K<sub>2</sub>TlVS<sub>4</sub> in I-42m was studied in ML-r²SCAN+rVV10, where its ab-plane hole mass equals 1.5 m_0.
Within ML-r²SCAN+rVV10, KNaS in P4/nmm is found to have an ab-plane hole mass of 1.9 m_0.
Within ML-r²SCAN+rVV10, Cs2ClF in P4/nmm is found to have an ab-plane hole mass of 4 m_0.
Within ML-r2SCAN, CeHO in P-6m2 is found to have an ab-plane hole mass of 12 m_0.
Within ML-r²SCAN+U, CuCa<sub>2</sub>Fe<sub>3</sub>(GeO<sub>4</sub>)<sub>6</sub> in R3 is found to have an ab-plane hole mass of 8 m_0.
Within ML-r2SCAN, BaZrO<sub>2</sub>Te in P4mm is found to have an ab-plane hole mass of 0.5 m_0.
Within ML-r2SCAN, SrMnPF in P4/nmm is found to have an ab-plane hole mass of 0.6 m_0.
Within ML-r2SCAN, Al<sub>6</sub>Tl<sub>3</sub>Pd<sub>2</sub>F<sub>31</sub> in P321 is found to have an ab-plane hole mass of 17 m_0.
Rb2USe4 in No. 139 was studied in ML-r²SCAN+rVV10, where its ab-plane hole mass equals 0.7 m_0.
Within ML-r2SCAN, CaMg<sub>2</sub>Au<sub>2</sub>S<sub>2</sub>O<sub>2</sub> in R-3m is found to have an ab-plane hole mass of 0.4 m_0.
Within ML-r²SCAN+rVV10, Cu<sub>8</sub>Mo<sub>3</sub>WSe<sub>16</sub> in I4<sub>1</sub>/a is found to have an ab-plane hole mass of 1.6 m_0.
Ba<sub>3</sub>TbRhO<sub>6</sub> in P3 was studied in ML-r2SCAN, where its ab-plane hole mass equals 12 m_0.
Within ML-r²SCAN+rVV10, Rb<sub>3</sub>MgSn<sub>2</sub>Cl<sub>9</sub> in P-3m1 is found to have an ab-plane hole mass of 0.9 m_0.
Na4UO5 in I4/m was studied in ML-r2SCAN, where its ab-plane hole mass equals 6 m_0.
Fr3La(VO4)2 in P-3m1 was studied in ML-r2SCAN, where its ab-plane hole mass equals 7 m_0.
Rb<sub>2</sub>HfO<sub>3</sub> in I4/mcm was studied in ML-r2SCAN, where its ab-plane hole mass equals 2.8 m_0.
CaPd(VO4)2 in P-3 was studied in ML-r2SCAN, where its ab-plane hole mass equals 3 m_0.
Within ML-r2SCAN, InScTeO<sub>6</sub> in P-31c is found to have an ab-plane hole mass of 8 m_0.
Cs<sub>2</sub>RbCa<sub>2</sub>F<sub>7</sub> in I4/mmm was studied in ML-r2SCAN, where its ab-plane hole mass equals 8 m_0.
Within ML-r2SCAN, Mg7Si2O8(OH)6 in P63 is found to have an ab-plane hole mass of 10 m_0.
Within ML-r²SCAN+U, TbIrO<sub>4</sub> in I4<sub>1</sub>22 is found to have an ab-plane hole mass of 9 m_0.
Within ML-r2SCAN, Ga<sub>4</sub>Sn<sub>4</sub>As<sub>3</sub>PO<sub>24</sub> in P4<sub>1</sub> is found to have an ab-plane hole mass of 6 m_0.
Tb<sub>3</sub>CoGaS<sub>7</sub> in P6<sub>3</sub> was studied in ML-r2SCAN, where its ab-plane hole mass equals 6 m_0.
Tl3Y3SnCl8 in P-3c1 was studied in ML-r²SCAN+rVV10, where its ab-plane hole mass equals 1.1 m_0.
H<sub>2</sub>Si<sub>2</sub>O<sub>3</sub> in R-3 was studied in ML-r²SCAN+rVV10, where its ab-plane hole mass equals 8 m_0.
LaInF<sub>6</sub> in P4<sub>2</sub>/m was studied in ML-r2SCAN, where its ab-plane hole mass equals 10 m_0.
SrAl2PbN4 in No. 121 was studied in ML-r2SCAN, where its ab-plane hole mass equals 1.4 m_0.
Within ML-r²SCAN+U, CdNi<sub>2</sub>SbO<sub>6</sub> in R3 is found to have an ab-plane hole mass of 5 m_0.
CsZnSbBr<sub>6</sub> in P312 was studied in ML-r²SCAN+rVV10, where its ab-plane hole mass equals 9 m_0.
AcNa(SO4)2 in R-3 was studied in ML-r2SCAN, where its ab-plane hole mass equals 5 m_0.
Within ML-r2SCAN, Fr<sub>3</sub>Gd(NbO<sub>4</sub>)<sub>2</sub> in P-3m1 is found to have an ab-plane hole mass of 7 m_0.
Ba<sub>3</sub>NiRu<sub>2</sub>O<sub>9</sub> in P6<sub>3</sub>/mmc was studied in ML-r2SCAN, where its ab-plane hole mass equals 5 m_0.